Formula  Space group  Theory  Hydrostatic bulk modulus [GPa]
monoclinic TaScZn2N4  P2/m, monoclinic  ML-DFT-r2SCAN  202
Ca4BeIrRhN3  Imm2  ML-DFT-r2SCAN  86
Sr2ZnSbN  P21/m  ML-r2SCAN+rVV10  49
Nb2CrPd9  P4/mmm  ML-DFT-r2SCAN  191
hexagonal AuNi2Y3Te3  P-62m, hexagonal  ML-DFT-r2SCAN  81
tetragonal PbY4Sb3  I4/mmm, tetragonal  ML-DFT-r2SCAN  62
tetragonal Pt3HfSr2Sb4  P-4m2, tetragonal  ML-DFT-r2SCAN  89
Mg2Co5AuB2  P4/mbm  ML-DFT-r2SCAN  155
Hf2Ir2Sn  P4/mbm  ML-DFT-r2SCAN  184
cubic ZnNiRuTa  F-43m, cubic  ML-DFT-r2SCAN  223
tetragonal Pt4ScY3  P4/mmm, tetragonal  ML-DFT-r2SCAN  125
monoclinic CoIn2CaAsO2  P2/c, monoclinic  ML-DFT-r2SCAN  59